Machine-learning estimates, not calculations

ML-estimated HSE06 gives Si substituting for Sn beside Si on the Sn site in rutile SnO2 a pair binding energy at total charge +2 of 0.52 eV.

ML-predicted HSE06 gives the 1NN complex of the Be interstitial with one F atom in an interstitial position in quartz (SiO2) in P3221 a binding energy (positive if they attract) (Be_i(+2) + F_i(-1) → Be_i–F_i(+1)) of 3.1 eV.

ML-HSE06 predicts that a Mg_Zr substitution beside bromine substituting for oxygen in HfZrO4 in Pc (an ordered alloy) has a complex binding energy for total charge +1 of 1.81 eV.

ML-HSE06 gives Ag substituting for Si next to a F atom at an interstitial site in zinc-blende SiGe (an ordered alloy) a binding energy, neutral complex from neutral partners of 1.02 eV.

surrogate HSE06 predicts that an extra Cu atom between lattice sites adjacent to one W atom in place of a host Hf atom in monoclinic HfO2 in P21/c has a binding energy for W_Hf(+2) + Cu_i(+2) → W_Hf–Cu_i(+4) of -0.71 eV.

ML-estimated HSE06 predicts that Sc on Zr's site next to interstitial Cu in monoclinic ZrO2 in P21/c has a defect-pair binding energy for Sc_Zr(0) + Cu_i(+2) → Sc_Zr–Cu_i(+2) of 0.86 eV.

estimated HSE06 predicts that one Be atom in an interstitial position and an extra Cu atom between lattice sites side by side in wurtzite GaN in P63mc has a complex binding energy, Be_i(+2) + Cu_i(-1) → Be_i–Cu_i(+1) of 1.92 eV.

ML-HSE06 predicts that an O atom occupying a F site paired with Sn replacing a Ca atom in alpha-CaF2 has a neutral binding energy of 2.25 eV.

estimated HSE06 gives an O interstitial beside a Mn interstitial in silicon a binding energy (Fermi level at the conduction band's bottom) of 0.65 eV.

ML-predicted HSE06 gives Cu on Ti's site next to F on O's site in anatase TiO2 a binding energy for Cu_Ti(0) + F_O(+1) → Cu_Ti–F_O(+1) of 0.37 eV.

surrogate HSE06 gives Si on S's site next to a vacancy of S in molybdenite (MoS2) in P63/mmc a binding energy (positive if they attract) (Si_S(-1) + v_S(0) → Si_S–v_S(-1)) of 0.78 eV.

estimated HSE06 gives the Ga_Zn-Mn_Zn complex in zincite (ZnO) a binding energy in the neutral charge state of 0.06 eV.

ML-estimated HSE06 predicts that a N_i interstitial beside an extra, interstitial K atom in beta-Ga2O3 in C2/m has an equilibrium binding energy at the conduction band's bottom of 0.95 eV.

estimated HSE06 gives the nearest-neighbour pair of P on the N sublattice and a single Mg atom replacing Si in orthorhombic Si2N2O a binding energy when E_F lies at the valence band's top of 5.04 eV.

ML-HSE06 predicts that Sb at a site normally held by Al and the Ni-on-Al substitution on neighbouring sites in alpha-Al2O3 in R-3c has a neutral binding energy of 3.18 eV.

ML-HSE06 predicts that the Ge_Si substitutional defect as a nearest neighbour of the Au-on-Si substitution in 4H-SiC has a neutral complex dissociation energy of -0.04 eV.

estimated HSE06 predicts that Cl on S's site next to Y on Zn's site in zinc-blende ZnS in F-43m has an energy lowering upon pairing, Cl_S(+1) + Y_Zn(-1) → Cl_S–Y_Zn(0) of 0.93 eV.

ML-estimated HSE06 gives P at a C site paired with a Cu_i interstitial in diamond (C) a binding energy (attraction positive) for P_C(+1) + Cu_i(0) → P_C–Cu_i(+1) of 0.18 eV.

ML-predicted HSE06 predicts that Mg on Ge's site next to interstitial Fe in α-quartz GeO2 has a binding energy at E_F = the host's own trapped hole's level of 0.4 eV.

ML-estimated HSE06 predicts that the V_O defect as a nearest neighbour of a single Cu interstitial in periclase (MgO) has a complex binding energy, v_O(0) + Cu_i(0) → v_O–Cu_i(0) of 1.78 eV.

estimated HSE06 predicts that the nearest-neighbour configuration of one Te atom in place of a host N atom and Y on the Al sublattice in wurtzite AlN in P63mc has a Fermi-level-dependent binding energy at the valence band's top of 0.72 eV.

ML-estimated HSE06 predicts that a nearest-neighbor pair of a Ni_i interstitial and Mn replacing a B atom in h-BN has an energy gain upon Mn_B(-1) + Ni_i(-1) → Mn_B–Ni_i(-2) of 1.23 eV.

surrogate HSE06 gives a complex of Zr substituting for Si and the Be-on-Hf substitution at nearest-neighbour separation in zircon-type HfSiO4 a defect-pair binding energy for Be_Hf(+1) + Zr_Si(0) → Be_Hf–Zr_Si(+1) of 1.33 eV.

estimated HSE06 predicts that P on the N sublattice adjacent to substitutional Ge on the Si site in β-Si3N4 has a binding energy (positive if they attract) (between neutral defects) of 0.3 eV.